Wherever a method is named below, the value is a machine-learned estimate of what it would give, not a calculation or measurement. Some random noise has been added.

We consider Re(0001) deposited over 6.7 Cl atoms per square nanometre on CrB-type VB(111) (remark: this method has passed no lab check, and failed one on pairs that react), for which the ML-r2SCAN+rVV10 interfacial work of separation (both surfaces relaxed, impurity retained by the one that binds it more strongly) is 1.05 J/m2.
For the Ru(0001)-on-MoO2(010) (tugarinovite structure) interface carrying 8.7e14 N atoms per square centimetre (remark: this method has passed no lab check, and failed one on pairs that react), ML-r2SCAN+rVV10 gives the relaxed separation energy per unit area as 1.64 J/m2.
We report the ML-r2SCAN best-site segregation energy (interface minus semiconductor interior) for a single Ni interstitial at the interface of Si(111) with an overlayer of BeAu (remark: an idealized interface) as about -0.8 eV.
System: the Mg(0001)/Mo2C(111) (ζ-Fe2N structure) interface with F at a dose of 1.2e15 cm^-2 (remark: not checked against measurements); functional: ML-r2SCAN; relaxed work of separation: about 1.41 J/m².
If you need the segregation energy (negative when the best interface site is more stable than a site inside the semiconductor) for the O interstitial at the FeCo2Si/Si(110) interface (remark: an idealized interface), ML-r2SCAN gives -0.28 eV.
Applied to substitutional Sb on the Si site located at the Si(001)/amorphous In0.9P0.1O1.6 boundary (remark: an idealized interface; a learned potential made the glass), ML-r2SCAN gives the interfacial dopant segregation energy as -0.43 eV.
We report the ML-HSE06 pairwise binding energy for the nearest-neighbour configuration of the Ni_Si substitutional defect and substitutional Se on the Si site in SiGe, ordered as zinc blende (the real alloy is random) (remark: all defects neutral) as 1.5 eV.
The short answer is that the ML-r2SCAN relaxed work of adhesion for the NiAl(110)-on-Y-ended YB2(0001) (aluminium diboride structure) interface carrying a sheet density of 8.5e14 O atoms per cm² (remark: not checked against measurements) is about 1.1 J/m2.
If ML-HSE06 is used for the first-neighbour pair formed by Zr at a site normally held by Si and F occupying one Si site in Si, the resulting binding energy (cost of moving the two defects far apart, all species neutral) is 3.1 eV.
In the ML-HSE06 description of a single Al3PV defect in Ge (Fd-3m), the overall cluster binding energy (all species neutral, positive when more stable than the fully separated parts) is about 2.6 eV.
Density functional theory with ML-HSE06 puts the neutral binding energy (referenced to the two isolated neutral defects, positive if pairing is favoured) for a pair of adjacent defects in bulk 2H-WS2 comprising the Ag_i defect and Te at a site normally held by S at 0.2 eV.
Property: vacancy-dopant cluster binding energy (amount by which the neutral cluster lies below all its isolated neutral parts); system: the dopant-decorated vacancy S2Mg2V in silicon; ML-HSE06 value: 8.2 eV.
